# A fitted model's guesses for known or invented materials

Ba2Sr2ZrTa4O16 (R-3m)
functional: ML-r2SCAN
bulk modulus: 159 GPa

CrRu4Ga3 (I4/mmm)
functional: ML-r2SCAN
bulk modulus: 230 GPa